Calculated results with some random noise added

1. cubic diamond (C), carbon interstitial neighboring substitutional sulfur: approximate hybrid DFT (HSE06) pair binding energy for (S_C–C_i)^•• formed from S_C^•• + C_i^× (positive means attraction) 0.89 eV
2. monoclinic HfO2 (P21/c), La on Hf's site next to Si on Hf's site: approximate hybrid DFT (HSE06) pair binding energy for E_F at midgap (positive means attraction) 0.66 eV
3. BN (F-43m), Ni migration by the interstitial mechanism, zinc-blende, charge +2, unpaired electrons: 2: approximate DFT (r2SCAN) 3D migration energy barrier E_m 1.56 eV
4. HfO4Si (I41/amd, #141), missing oxygen atom neighboring an aluminum dopant on a silicon site: approximate hybrid DFT (HSE06) ε(0/-1) − E_v 3.67 eV
5. 4H-CSi, missing carbon atom neighboring an aluminum dopant on a silicon site: approximate hybrid DFT (HSE06) pair binding energy for (Al_Si–V_C)′ formed from Al_Si′ + V_C^× (positive means attraction) 0.47 eV
6. monoclinic ZrO2 (P21/c), Cl on O's site next to Sr on Zr's site: approximate hybrid DFT (HSE06) (remark: Cl_O–Sr_Zr(+1) has rearranged away from the named sites; the host may rearrange around Cl_O–Sr_Zr(+1); the host may rearrange around Sr_Zr(0)) pair binding energy for (Cl_O–Sr_Zr)^• formed from Cl_O^• + Sr_Zr^× (positive means attraction) 0.83 eV